{"compound": "GeSbTeS glass (atomic ratio Ge:Sb:Te:S = 36:19:35:10)", "method": "ML-r2SCAN+D3", "remark": "a learned potential made the glass", "ΔE_f [eV per atom]": 0.0}
{"compound": "Si–Ta–Sc–O–N glass (24.9 at.% Si, 8.3 at.% Ta, 1.4 at.% Sc, 51 at.% O and 14.4 at.% N)", "method": "ML-r²SCAN", "remark": "a learned potential made the glass", "ΔE_f [eV per atom]": -2.5}
{"compound": "AsTeS glass (atomic ratio As:Te:S = 53:38:9)", "method": "ML-r2SCAN+D3", "remark": "a learned potential made the glass", "ΔE_f [eV per atom]": 0.1}
{"compound": "Si–Ti–O glass (23 at.% Si, 10.3 at.% Ti and 66.7 at.% O)", "method": "ML-r²SCAN", "remark": "a learned potential made the glass", "ΔE_f [eV per atom]": -2.9}
{"compound": "amorphous Al43Ta29Mg17Sb11 oxide", "method": "ML-r²SCAN", "remark": "a learned potential made the glass", "ΔE_f [eV per atom]": -2.9}
{"compound": "GeAsSe glass (atomic ratio Ge:As:Se = 28:17:55)", "method": "ML-r2SCAN+D3", "remark": "a learned potential made the glass", "ΔE_f [eV per atom]": -0.1}
{"compound": "GaSbTeSe glass (atomic ratio Ga:Sb:Te:Se = 13:5:64:18)", "method": "ML-r2SCAN+D3", "remark": "a learned potential made the glass", "ΔE_f [eV per atom]": -0.1}
{"compound": "Si–La–Al–O glass (23 at.% Si, 7.1 at.% La, 5.3 at.% Al and 64.6 at.% O)", "method": "ML-r²SCAN", "remark": "a learned potential made the glass", "ΔE_f [eV per atom]": -3.1}
{"compound": "Si–Sc–Al–O glass (19.2 at.% Si, 12.3 at.% Sc, 4.7 at.% Al and 63.8 at.% O)", "method": "ML-r²SCAN", "remark": "a learned potential made the glass", "ΔE_f [eV per atom]": -3.2}
{"compound": "AsSbTe glass (atomic ratio As:Sb:Te = 43:48:9)", "method": "ML-r2SCAN+D3", "remark": "a learned potential made the glass", "ΔE_f [eV per atom]": 0.0}
{"compound": "amorphous Ge18Ga13Te69", "method": "ML-r2SCAN+D3", "remark": "a learned potential made the glass", "ΔE_f [eV per atom]": 0.0}
{"compound": "amorphous Sb71La29 oxynitride with 18% N", "method": "ML-r²SCAN", "remark": "a learned potential made the glass", "ΔE_f [eV per atom]": -2.0}
{"compound": "GaGeTe glass (atomic ratio Ga:Ge:Te = 24:24:52)", "method": "ML-r2SCAN+D3", "remark": "a learned potential made the glass", "ΔE_f [eV per atom]": -0.1}
{"compound": "Si–Al–Ti–O glass (22.6 at.% Si, 8.3 at.% Al, 3.8 at.% Ti and 65.3 at.% O)", "method": "ML-r²SCAN", "remark": "a learned potential made the glass", "ΔE_f [eV per atom]": -3.0}
{"compound": "Ga–Al–Ta–O glass (28.8 at.% Ga, 7.4 at.% Al, 2.7 at.% Ta and 61.1 at.% O)", "method": "ML-r²SCAN", "remark": "a learned potential made the glass", "ΔE_f [eV per atom]": -2.5}
{"compound": "BiGeTeSe glass (atomic ratio Bi:Ge:Te:Se = 19:22:22:37)", "method": "ML-r2SCAN+D3", "remark": "a learned potential made the glass", "ΔE_f [eV per atom]": -0.2}